Estimates from a network trained on simulations for real and hypothetical materials (not simulated directly):

formula, space group, system, method, surface formation energy [J/m^2]
LaBeB5, P4mm, (210) surface, ML-r2SCAN, 1.79
ScP2O2N3(111), "P21/c, No. 14", -, ML-r2SCAN, 1.45
CeBa2O4(111), "Pbam, No. 55", -, ML-r2SCAN+rVV10, 0.85
C3SrO3(01-12), "R-3c, No. 167", -, ML-r2SCAN+U, 0.40
SrTl4TeSe2(101), "I4/mcm, No. 140", -, ML-r2SCAN+rVV10, 0.37
W2NiN3(11-22), "P-6m2, No. 187", -, ML-r2SCAN, 2.46
MgTi2C3, Pnma, (102) surface, ML-r2SCAN, 1.55
CaCrP2O7, P-1, (110) surface, ML-r2SCAN+U, 0.57
Ni2GaAlS5, P63mc, (10-10) surface, ML-r2SCAN, 0.60
PdMg2Si(001), "Amm2, No. 38", -, ML-r2SCAN, 0.84
Y5Si3, I4/mcm, (321) surface, ML-r2SCAN, 1.23
TlZr2ScC2S2(11-26), "R-3m, No. 166", -, ML-r2SCAN, 1.00